Estimated by a model fitted to DFT

estimated r2SCAN+rVV10 run on tetragonal CuAl2(211)/monoclinic Pt3Si(11-1) interface finished: work of interfacial separation = 3.56 J m⁻²